Estimates for ideal, clean interfaces

OsB2 (210) (ruthenium diboride type) covered by Pt (111) was studied in ML-r²SCAN+rVV10 (remark: this method has passed no lab check, and failed one on pairs that react), where its W_sep equals 3.92 J/m2. Within ML-r²SCAN+rVV10, I4/mmm WSi2(110) on F-43m BeTe(111)A (remark: this method failed a lab check: work of separation) is found to have a W_sep of 1.46 J/m2. Within ML-r²SCAN+rVV10, an YH2 (110)/Mo2C (010) junction is found to have a W_sep of 2.81 J/m2. Within ML-r²SCAN+rVV10, Pnma BaCeO3(010) on P42/mnm SnO2(100) is found to have a W_sep of 1.17 J/m2. a PrMg2 (100)/AlInAs2 (100) [zincblende (110)] junction was studied in ML-r²SCAN+rVV10 (remark: this method failed a lab check: work of separation), where its W_sep equals 2.1 J/m2. an Y2C (0001)/FeAl3Si2 (100) junction was studied in ML-r²SCAN+rVV10, where its W_sep equals 2.48 J/m2. a RbHoSe2 (10-14)/rhombohedral Al2O3 (0001) junction was studied in ML-r²SCAN+rVV10, where its W_sep equals 1.18 J/m2. Within ML-r²SCAN+rVV10, Pt(111) on MgSiN2(100) (β-NaFeO2 structure) (remark: this method failed its lab check) is found to have a W_sep of 2.5 J/m2. Within ML-r²SCAN+rVV10, a ScB12 (110)/Ti2O3 (01-12) junction is found to have a W_sep of 2.63 J/m2. Within ML-r²SCAN+rVV10, a PaIr3 (100)/Co2MnAl (110) junction is found to have a W_sep of 4.69 J/m2. a LaTe (100)/SrAg5 (10-10) junction was studied in ML-r²SCAN+rVV10, where its W_sep equals 1.06 J/m2. Within ML-r²SCAN+rVV10, a Cr3C2 (001)/NbRu (110) junction is found to have a W_sep of 5.32 J/m2. a V (110)/MgAl2Se4 (0001) junction was studied in ML-r²SCAN+rVV10 (remark: this method failed a lab check: work of separation), where its W_sep equals 0.89 J/m2. a MgAu (111)/Pt (111) junction was studied in ML-r²SCAN+rVV10, where its W_sep equals 3.15 J/m2. a V3Ge (111)/ZnWO4 (110) junction was studied in ML-r²SCAN+rVV10 (remark: this method failed a lab check: work of separation), where its W_sep equals 3.15 J/m2. NiSi2 (111) (fluorite type) covered by Co (0001) was studied in ML-r²SCAN+rVV10 (remark: this method has passed no lab check, and failed one on pairs that react), where its W_sep equals 3.54 J/m2.